Surrogate-model predictions

| crystal | theory | W_sep [J/m2] |
|---|---|---|
| monoclinic NbSe3(001)/γ-Ni(100) | surrogate r²SCAN+rVV10 | 2.45 |